compound & space group & method & remark & result \\
\hline
glassy (In$_{2}$O$_{3}$)$_{0.371}$(Al$_{2}$O$_{3}$)$_{0.181}$(Ga$_{2}$O$_{3}$)$_{0.172}$(ZnO)$_{0.276}$ & - & ML-r2SCAN+rVV10 & a learned potential made the glass & average bond length 2.017 Å \\
Mn4AlPd3 & P4/mmm & ML-r²SCAN & - & lowest principal unscreened plasma frequency 3.34 eV \\